Estimated by a model fitted to DFT

1. Pb(111) on LaInO3(100) (orthorhombic perovskite structure): ML-r2SCAN+rVV10 (remark: this method failed a lab check: a work of adhesion's change between two substrates) ideal work of separation 0.82 J/m^2
2. HfH₂(112) deposited on TaNi₂(001): ML-r2SCAN+rVV10 ideal work of separation 3.58 J/m^2
3. PtSi(011) (MnP structure)/Pd(001) interface: ML-r2SCAN+rVV10 (remark: this method has passed no lab check, and failed one on pairs that react) ideal work of separation 3.87 J/m^2
4. Fm-3m PtIn2(111) on R-3m KYS2(10-14): ML-r2SCAN+rVV10 (remark: this method failed a lab check: work of separation) ideal work of separation 0.69 J/m^2
5. TaMoN(001) deposited on Mo₃Ge(100): ML-r2SCAN+rVV10 ideal work of separation 2.5 J/m^2
6. TiC(100) deposited on LaCu₂(0001): ML-r2SCAN+rVV10 ideal work of separation 2.42 J/m^2
7. LaH₂(111) deposited on HoTl(111): ML-r2SCAN+rVV10 ideal work of separation 1.5 J/m^2
8. Zr₅Te₆(10-10) deposited on Ti(10-10): ML-r2SCAN+rVV10 ideal work of separation 2.54 J/m^2
9. Fm-3m Ca(111) on P42/mnm MoO2(001): ML-r2SCAN+rVV10 ideal work of separation 2.57 J/m^2
10. Fd-3m Bi2Ru2O7(111) on P42/nmc ZrO2(101): ML-r2SCAN+rVV10 (remark: this method failed a lab check: work of separation) ideal work of separation 2.26 J/m^2
11. Ba₄As₂O(001) deposited on ZnSe(100): ML-r2SCAN+rVV10 ideal work of separation 1.07 J/m^2
12. Mo₃Ge(100) deposited on Th(100): ML-r2SCAN+rVV10 ideal work of separation 3.54 J/m^2
13. ScAl₃(110) deposited on Nb₃Si₂(110): ML-r2SCAN+rVV10 ideal work of separation 3.48 J/m^2
14. Ba₃SnO(100) deposited on BaAgP(10-10): ML-r2SCAN+rVV10 (remark: this method failed a lab check: work of separation) ideal work of separation 0.95 J/m^2
15. TaAs₂(20-1) deposited on La₂O₂Se(0001): ML-r2SCAN+rVV10 (remark: this method failed a lab check: work of separation) ideal work of separation 0.92 J/m^2
16. Y₂C(10-14) deposited on Ti₃AlC(100): ML-r2SCAN+rVV10 ideal work of separation 2.24 J/m^2
17. Fm-3m Ir2P(110) on P63/mmc WS2(0001): ML-r2SCAN+rVV10 (remark: this method failed a lab check: work of separation) ideal work of separation 0.95 J/m^2
18. TaB₂(10-12) deposited on Fe₄N(100): ML-r2SCAN+rVV10 ideal work of separation 5.38 J/m^2
19. Pnma LaYO3(001) on Fm-3m ZrO2(110): ML-r2SCAN+rVV10 ideal work of separation 2.49 J/m^2
20. Ti(0001) on BN(110) (zinc blende structure): ML-r2SCAN+rVV10 (remark: this method failed its lab check) ideal work of separation 3.65 J/m^2
21. CoSi₂(111) deposited on NdB₆(111): ML-r2SCAN+rVV10 ideal work of separation 1.97 J/m^2
22. Fm-3m Ag(110) on Pm-3m NdHg(110): ML-r2SCAN+rVV10 ideal work of separation 1.85 J/m^2
23. HfMo₂(110) deposited on PtCoO₂(0001): ML-r2SCAN+rVV10 ideal work of separation 6.83 J/m^2
24. Ru₂B₃(10-10) deposited on BaPdS₂(110): ML-r2SCAN+rVV10 (remark: this method failed a lab check: work of separation) ideal work of separation 1.4 J/m^2